Estimated by a model fitted to DFT

{"compound": "LaYO3 (100) [Pnma] grown on GeTe (110) [Fm-3m]", "method": "estimated r²SCAN+rVV10", "work of separation [J/m²]": 1.01}
{"compound": "Sb(0001) on Al-ended Nb2AlC(0001) (211 MAX structure)", "method": "estimated r²SCAN+rVV10", "remark": "this method has passed no lab check, and failed one on pairs that react", "work of separation [J/m²]": 1.12}
{"compound": "V3B4 (110) [Immm] grown on KBrO3 (11-20) [R3m]", "method": "estimated r²SCAN+rVV10", "remark": "this method failed a lab check: work of separation", "work of separation [J/m²]": 3.52}
{"compound": "MnPd (110) [P4/mmm] grown on YIr2 (110) [Fd-3m]", "method": "estimated r²SCAN+rVV10", "work of separation [J/m²]": 3.59}
{"compound": "Pm-3m NbO(110) on Cmcm Fe3Al2Si4(010)", "method": "estimated r²SCAN+rVV10", "work of separation [J/m²]": 2.56}
{"compound": "Mo (110) [Im-3m] grown on CaMg2N2 (0001) [P-3m1]", "method": "estimated r²SCAN+rVV10", "remark": "this method failed a lab check: work of separation", "work of separation [J/m²]": 1.94}
{"compound": "rock salt-type HfC (110) covered by Sr (001)", "method": "estimated r²SCAN+rVV10", "remark": "this method has passed no lab check, and failed one on pairs that react", "work of separation [J/m²]": 2.44}
{"compound": "Ag2F (10-10) [P-3m1] grown on Rh2P (110) [Fm-3m]", "method": "estimated r²SCAN+rVV10", "work of separation [J/m²]": 1.73}
{"compound": "Cr5B3 (101) [I4/mcm] grown on YGe3 (010) [Cmcm]", "method": "estimated r²SCAN+rVV10", "work of separation [J/m²]": 4.04}
{"compound": "SrNbO3 (010) [Pnma] grown on Ba2ZrO4 (001) [I4/mmm]", "method": "estimated r²SCAN+rVV10", "remark": "this method failed a lab check: work of separation", "work of separation [J/m²]": 2.93}
{"compound": "Rh2P (111) [Fm-3m] grown on ZnS (111)A [F-43m]", "method": "estimated r²SCAN+rVV10", "remark": "this method failed a lab check: work of separation", "work of separation [J/m²]": 1.46}
{"compound": "Ir2P (110) [Fm-3m] grown on NbPd3 (112) [I4/mmm]", "method": "estimated r²SCAN+rVV10", "work of separation [J/m²]": 3.93}